Surrogate-model predictions

Calculations on the first-neighbour pair formed by Ba substituting for Al and the C interstitial in wurtzite AlN (P63mc) with ML-HSE06 (remark: shallow levels aren't counted) yield a transition level above valence band (+1/0) of 2.45 eV. With surrogate HSE06, we obtain for a vacant Hf site beside Lu substituting for Hf in baddeleyite-type HfO2 (remark: shallow levels aren't counted) a 0/-1 thermodynamic level (from VBM) of 1.1 eV. With ML-HSE06, we obtain for a nearest-neighbor pair of a vacant Si site and a Zn_Hf substitution in HfSiO4 (I41/amd) (remark: shallow levels aren't counted) a transition level for -3/-6 relative to the VBM of 3.65 eV. With ML-r2SCAN, we obtain for Be on interstitial sites in charge state 0 in La2O3 (hexagonal) an activation energy for migration of 1.22 eV. With ML-predicted HSE06, we obtain for one Pd atom in place of a host C atom directly beside an interstitial Fe atom in 4H-SiC (remark: shallow levels aren't counted) a E(+2/+1) − E_VBM of 0.86 eV. With ML-HSE06, we obtain for one In atom in place of a host Zr atom paired with Mg occupying one Zr site at nearest-neighbour distance in monoclinic ZrO2 (remark: shallow levels aren't counted) a ε(+2/+1) above the valence band maximum of 0.27 eV. With ML-HSE06, we obtain for the Al_Si-Ca_Si pair in α-quartz SiO2 a binding energy for all-neutral constituents of 1.92 eV. Calculations on mobile interstitial Ge with charge +2 in GaP (F-43m) (zinc-blende) with ML-predicted HSE06 yield an energy barrier for diffusion (excluding formation) of 1.43 eV. Calculations on vacancy-mediated Mn diffusion in C (Fd-3m) (diamond-cubic, on C's site, paired with a vacancy of C, charge -1) with surrogate r2SCAN yield a long-range migration barrier of 7.43 eV. With ML-estimated HSE06, we obtain for the Sr_In-Ti_In pair in c-In2O3 a pair binding energy (Sr_In(+1) + Ti_In(+1) → Sr_In–Ti_In(+2)) of 0.17 eV. With ML-predicted HSE06, we obtain for the Fe_Ce-P_Ce pair in ceria (CeO2) (Fm-3m) an equilibrium binding energy at mid-gap of 0.62 eV. With ML-estimated HSE06, we obtain for Co_int [+3] in SnO (tetragonal) a migration barrier of 0.9 eV. Calculations on interstitial indium diffusion in GeO2 (P42/mnm) (rutile, charge +3) with ML-r2SCAN yield a rate-limiting migration barrier of 0.59 eV. Calculations on a complex of S replacing a Si atom and Sb substituting for Si in zinc-blende SiGe (an ordered alloy) with ML-HSE06 (remark: shallow levels aren't counted) yield a (+3/+2) level measured from the valence band maximum of 0.1 eV. Calculations on a nearest-neighbor pair of a Na interstitial and Cu on the Sn site in rutile SnO2 with ML-predicted HSE06 (remark: shallow levels aren't counted) yield a 0/-1 level relative to the VBM of 1.07 eV. Calculations on the first-neighbour pair formed by interstitial Fe and Ca occupying one Ga site in beta-Ga2O3 (C2/m) with ML-predicted HSE06 yield a defect-pair binding energy for Ca_Ga(-1) + Fe_i(+2) → Ca_Ga–Fe_i(+1) of 1.08 eV. Calculations on the Ag_Si-Be_Si pair in diamond cubic Si (Fd-3m) with estimated HSE06 (remark: shallow levels aren't counted) yield a transition level for 0/-1 relative to the VBM of 0.27 eV. Calculations on vanadium at an interstitial site neighboring C substituting for O in α-Al2O3 (R-3c, No. 167) with ML-predicted HSE06 yield a pairing energy (C_O^0 + vanadium_i^2+ → (C_O–vanadium_i)^2+, positive = bound) of 2.34 eV. With ML-HSE06, we obtain for a nearest-neighbor pair of a H_i interstitial and Ga in place of one P atom in zinc-blende InP (remark: shallow levels aren't counted) a distance of the 0/-1 level below the conduction band of 0.59 eV. With surrogate HSE06, we obtain for substitutional Sr on the Ga site as a nearest neighbour of Al substituting for In in InGaZnO4 (P2/m) (an ordered alloy) a pair binding energy (Al_In(0) + Sr_Ga(-1) → Al_In–Sr_Ga(-1)) of 0.27 eV. Calculations on a nearest-neighbor pair of a C interstitial and Fe at a Ge site in diamond-cubic Ge (Fd-3m) with ML-HSE06 (remark: shallow levels aren't counted) yield a E(0/-1) − E_VBM of 0.64 eV. With estimated HSE06, we obtain for a Zr_Ti substitution paired with a H interstitial in rutile TiO2 an equilibrium binding energy at mid-gap of -0.08 eV. Calculations on In on Zn's site next to Ta on Zn's site in wurtzite ZnO with estimated HSE06 yield an equilibrium binding energy at mid-gap of -1.28 eV. With surrogate HSE06, we obtain for a nearest-neighbor pair of Li on the Sr site and Cu substituting for Ti in tetragonal SrTiO3 (I4/mcm) a binding energy (positive if they attract) (between neutral defects) of 0.59 eV.